These calculated values have been blurred a little, so none is exact.

Entry for PbI2 on TiNBr (remark: this method failed a lab check: barrier for holes): approximate r2SCAN+rVV10 with HSE06 band edges valence-band offset (TiNBr minus PbI<sub>2</sub>) = about 0.62 eV.
Entry for PtSTe on ZrSeS (remark: unreliable, as it has next to no gap): approximate r2SCAN+rVV10 with HSE06 band edges conduction-band offset (PtSTe minus ZrSeS) = 0.73 eV.
Going by approximate r2SCAN meta-GGA, the barrier to long-range migration in three dimensions for interstitial Ca diffusion in zinc-blende BAs (charge state +2) should be about 2.30 eV.
Evaluating the upper bound on the migration barrier in the (0 1 0) plane for V<sub>Hf</sub>-mediated W<sub>Hf</sub> diffusion in polar orthorhombic HfO<sub>2</sub> (charge state -2) with approximate r2SCAN meta-GGA gives about 3.15 eV.
The approximate r2SCAN+rVV10 with HSE06 band edges result for the hole Schottky barrier of 1L PdSe<sub>2</sub> supported on Cd (10-10) (remark: this method failed a lab check: a barrier's change between two contacts, against spectra) is 1.8 eV.
Note on V<sub>Cu</sub>-mediated Ru<sub>Cu</sub> diffusion in Cu: vacancy formation energy E<sub>f</sub> with approximate r2SCAN meta-GGA is 1.28 eV.
When F as an interstitial at the interface of Al0.5Ga0.5As on GaAs(001) (1.56×10¹⁴ per cm²) is treated with approximate HSE06 hybrid DFT, the energy of an interstitial in bulk GaAs relative to the main interface site is 0.86 eV.
Note on a substitutional In impurity (Ge or Si site) at the Si<sub>0.5</sub>Ge<sub>0.5</sub>-on-Si(001) interface (sheet concentration of 1.69×10¹⁴ atoms/cm²) (remark: the alloy is an ordered stand-in): interface segregation energy E<sub>seg</sub> with respect to bulk Si with approximate r2SCAN meta-GGA is about -0.24 eV.
Using approximate HSE06 hybrid DFT, we find that the barrier to long-range migration in three dimensions for interstitial Ag diffusion in GaP (charge state +1) is about 0.53 eV.
